Output of a DFT surrogate for possibly hypothetical materials (not first-principles results):

Task: estimate the ML-r2SCAN+rVV10 result for amorphous Sb12Ge9Te79 (remark: a learned potential made the glass).
Answer: mass density ρ_m 5.70 g/cm3

Task: estimate the ML-r2SCAN+rVV10 result for glassy 43.8B₂O₃–21.5K₂O–34.7SiO₂ (mol%) (remark: a learned potential made the glass).
Answer: formation energy per atom (E_form) -2.61 eV/atom

Q: What does ML-r2SCAN give for cubic MoV₃(221) (Fm3̄m)?
A: The workfunction is 4.02 eV.

Q: What does ML-r2SCAN give for monoclinic VTiMnS₄ (Cm)?
A: The plasma frequency ω_p is 0.61 eV.